Rough figures, taken from calculations and perturbed at random

approximate DFT-HSE06 gives a nitrogen substitutional on oxygen next to a hafnium substitutional on aluminum in theta-Al₂O₃ [C2/m] (remark: the host may rearrange around Hf_Al–N_O(+3)) a (3+/2+) defect level above the top of the valence band of 0.19 eV. approximate DFT-HSE06 predicts that a titanium substitutional on hafnium next to a scandium substitutional on hafnium in ferroelectric orthorhombic HfO₂ (remark: the host may rearrange around Sc_Hf–Ti_Hf(+1)) has a (+/0) defect level above the top of the valence band of 0.6 eV. approximate DFT-HSE06 gives a sulfur substitutional on oxygen next to a hafnium substitutional on silicon in α-quartz SiO₂ (remark: the host may rearrange around Hf_Si–S_O(+2)) a (2+/+) defect level above the top of the valence band of 1.24 eV. approximate DFT-HSE06 predicts that La on Hf's site next to Si on Hf's site in HfZrO4 [Pc] (an ordered alloy) (remark: La_Hf–Si_Hf(-1) can rearrange into a lower defect) has a (0/-) defect level above the top of the valence band of 1.42 eV. approximate DFT-HSE06 predicts that an aluminum monovacancy next to a sulfur substitutional on nitrogen in AlN (remark: S_N–v_Al can rearrange into a lower defect) has a (-/2-) defect level above the top of the valence band of 2.55 eV. approximate DFT-HSE06 predicts that a zirconium substitutional on indium next to a zinc substitutional on indium in bixbyite In₂O₃ has a (2+/+) defect level above the top of the valence band of 0.79 eV. approximate DFT-HSE06 predicts that a tungsten substitutional on molybdenum next to a fluorine substitutional on sulfur in molybdenite (MoS₂) [P6₃/mmc] has a (+/0) defect level above the top of the valence band of 0.94 eV.